Crystal & Space group & Functional & Bulk modulus K [GPa] \\
\hline
Se4H8BNaO4 & C2/c, no. 15 & ML-r2SCAN+rVV10 & 19 \\
Pt2Sr3Ge4 & C2/m, no. 12 & ML-r2SCAN & 67 \\
AuRu2TlY2Ca2 & P3m1, no. 156 & ML-PBEsol & 73 \\
BaAcO2F & R-3 & ML-r2SCAN & 68 \\
TiTb2ScN4 & Cmmm, no. 65 & ML-PBEsol & 208 \\
Rh4Ag4Co3V2Ca3O20 & P1, no. 1 & ML-r2SCAN & 141 \\
In2CuBa & P4/m, no. 83 & ML-r2SCAN+rVV10 & 43 \\
CaCrReP3O12 & R3c, no. 161 & ML-r2SCAN+U & 113 \\
SnYO2N & P63cm, no. 185 & ML-r2SCAN+rVV10 & 175 \\
Hf2Ni9Ga & P4/nmm & ML-r2SCAN & 201 \\
Ru3Ge & P63/mmc & ML-r2SCAN & 261 \\
Th4Cr2Fe2Si6CSe2 & I4/mmm & ML-r2SCAN & 113 \\
Ag3DyB & Pm-3m, no. 221 & ML-PBEsol & 110 \\
Bi2Cd3MgSb2O12 & P-3m1, no. 164 & ML-r2SCAN & 146 \\
Cs2KTaTe4 & C2/c & ML-r2SCAN+rVV10 & 13 \\
SrBi3 & C222 & ML-r2SCAN+rVV10 & 39 \\